Estimates for ideal, clean interfaces

crystal & method & remark & interfacial work of separation [J m⁻²] \\
\hline
P63mc Ru7B3(10-10) on Fd-3m TiW(100) [bcc (100)] & ML-estimated r2SCAN+rVV10 & - & 5.48 \\
BaPd(010) with a Ti$_2$O$_3$(11$\bar{2}$0) overlayer & ML-estimated r2SCAN+rVV10 & - & 0.91 \\
K$_2$Se(111) with a BeO(0001)A overlayer & ML-estimated r2SCAN+rVV10 & - & 0.88 \\
InSe(0001) (P$\bar{6}$m2) with a W$_2$C(101) overlayer & ML-estimated r2SCAN+rVV10 & this method failed a lab check: work of separation & 1.5 \\
Ir$_3$Si(001) with a Ru(0001) overlayer & ML-estimated r2SCAN+rVV10 & - & 5.54 \\
PrOBr(001) with a Cr$_2$AlC(10$\bar{1}$0) overlayer & ML-estimated r2SCAN+rVV10 & this method failed a lab check: work of separation & 0.27 \\
ZrGe(001) with a Pt$_3$Ge$_2$(101) overlayer & ML-estimated r2SCAN+rVV10 & - & 2.33 \\
P-6m2 TaN(10-10) on Fdd2 Sr3P4(110) & ML-estimated r2SCAN+rVV10 & this method failed a lab check: work of separation & 1 \\
Pmmn CuTe(001) on P42/mnm MgF2(100) & ML-estimated r2SCAN+rVV10 & this method failed a lab check: work of separation & 0.21 \\
K$_2$PtS$_2$(011) with an YZn(110) overlayer & ML-estimated r2SCAN+rVV10 & this method failed a lab check: work of separation & 0.9 \\
RuSb$_2$(110) with an YSb(100) overlayer & ML-estimated r2SCAN+rVV10 & this method failed a lab check: work of separation & 0.79 \\
FeNi$_3$(100) with a NiAl(110) overlayer & ML-estimated r2SCAN+rVV10 & - & 3.98 \\
VN(100) with an Y$_3$Ge$_4$(001) overlayer & ML-estimated r2SCAN+rVV10 & - & 1.49 \\
CoF$_2$(100) with a Nb$_5$Ge$_3$(110) overlayer & ML-estimated r2SCAN+rVV10 & this method failed a lab check: work of separation & 1.98 \\
Fm-3m Al(110) on F-43m TaRuSb(100) & ML-estimated r2SCAN+rVV10 & this method failed a lab check: work of separation & 2.51 \\
Ba$_3$P$_2$O$_8$(0001) with a hexagonal La(0001) overlayer & ML-estimated r2SCAN+rVV10 & this method failed a lab check: work of separation & 0.6 \\
BaPd(010) with a bcc W(110) overlayer & ML-estimated r2SCAN+rVV10 & - & 1.86 \\
GaF$_3$(0001) with a cubic ZnS(110) overlayer & ML-estimated r2SCAN+rVV10 & - & 0.63 \\
MgV$_2$O$_6$(10$\bar{1}$) with a TaSb$_2$(20$\bar{1}$) overlayer & ML-estimated r2SCAN+rVV10 & this method failed a lab check: work of separation & 0.36 \\
TiSi$_2$(001) (Cmcm) with a TaAs(001) overlayer & ML-estimated r2SCAN+rVV10 & - & 3.82 \\
trigonal La$_2$O$_3$(0001) with a BiPO$_4$(10$\bar{1}$0) overlayer & ML-estimated r2SCAN+rVV10 & - & 1.14 \\
c-BN(110) with a Li$_2$Te(110) overlayer & ML-estimated r2SCAN+rVV10 & - & 0.4 \\
tetragonal ZrO$_2$(001) with a CaGeN$_2$(100) overlayer & ML-estimated r2SCAN+rVV10 & - & 2.06 \\
LaFeO$_3$(110) with an Al$_4$C$_3$(0001) overlayer & ML-estimated r2SCAN+rVV10 & - & 1.39 \\
CuGaSe$_2$(101) with a Hf(0001) overlayer & ML-estimated r2SCAN+rVV10 & this method failed a lab check: work of separation & 2.53 \\
TiC(100) with a NiB(010) overlayer & ML-estimated r2SCAN+rVV10 & - & 2.58 \\
Fm-3m Au(100) on Pnma Mg2SiO4(101) & ML-estimated r2SCAN+rVV10 & this method failed a lab check: work of separation & 1.04 \\
P63/mcm Zr5Ge3(10-10) on Pm-3m LaCd(110) & ML-estimated r2SCAN+rVV10 & - & 2.57 \\
ScGe(111) with a CrO$_2$(101) overlayer & ML-estimated r2SCAN+rVV10 & - & 2.83 \\
ZnSnAs$_2$(100) with a SrHg(100) overlayer & ML-estimated r2SCAN+rVV10 & this method failed a lab check: work of separation & 1.71 \\
Ba$_2$ZnN$_2$(110) with a Ni$_3$Se$_2$(01$\bar{1}$2) overlayer & ML-estimated r2SCAN+rVV10 & this method failed a lab check: work of separation & 0.67 \\
Pm-3n Nb3Ge(110) on Pbcn CaNb2O6(010) & ML-estimated r2SCAN+rVV10 & this method failed a lab check: work of separation & 1.93 \\